Machine-learning estimates for real and hypothetical materials:

When a neutral S vacancy in RbBaSr2GaSbAsS2 (space group P21/c) (S-rich) is calculated with ML-r²SCAN+rVV10, the formation energy E_f is 5.19 eV.
When a neutral Al vacancy in AlO(NO3) (space group P21) (Al-rich) is calculated with ML-r2SCAN, the formation energy E_f is 12.08 eV.